| crystal | space group | method | elastic constant (C11) [GPa] |
|---|---|---|---|
| tetragonal Ba2Rh3ZnAl4 | P-4m2, No. 115 | ML-DFT (r2SCAN) | 107 |
| triclinic C22H32N2NiO10 | P1, No. 1 | ML-r2SCAN+rVV10 | 29 |
| cubic FeCoRuGa | F-43m, No. 216 | ML-DFT (r2SCAN) | 272 |
| cubic KHgF3 | Pm-3m, No. 221 | ML-DFT (r2SCAN) | 118 |
| NaNiSi2O6 | C2/c | ML-DFT (r2SCAN) | 217 |
| rhombohedral Bi2Be3S6 | R3m, No. 160 | ML-r2SCAN+rVV10 | 105 |
| monoclinic TiVS3 | P21/m, No. 11 | ML-DFT (r2SCAN) | 126 |
| PmTa3O9 | P-42m | ML-r2SCAN+U | 362 |
| orthorhombic Hf2Ta5Se11 | Pmm2, No. 25 | ML-DFT (r2SCAN) | 163 |
| orthorhombic Y5Ga5Ni4Ru3 | Pnma, No. 62 | ML-DFT (r2SCAN) | 173 |
| triclinic La6Ga2Co4Ni9 | P1, No. 1 | ML-DFT (r2SCAN) | 130 |
| NiAgAu2 | P4/mmm | ML-DFT (r2SCAN) | 188 |
| trigonal Sc2TiRu3 | P-3m1, No. 164 | ML-DFT (r2SCAN) | 300 |
| hexagonal CaLa4Zn12Au | P6/mmm, No. 191 | ML-DFT (r2SCAN) | 104 |
| orthorhombic MoPd5 | Cmmm, No. 65 | ML-DFT (r2SCAN) | 284 |
| orthorhombic SrIr2Zn2 | Fddd, No. 70 | ML-DFT (r2SCAN) | 154 |